# Learned estimates of DFT results

Q: What does ML-r2SCAN give for Na2LiAsO4 [Cmc2_1, orthorhombic] (at 300 K)?
A: The κph ∥ c is 2.44 W/(m K).

Task: estimate the ML-r2SCAN result for CaAl2SiO3N2 [P212121] (at 300 K).
Answer: κph ∥ c 4.3 W/(m K)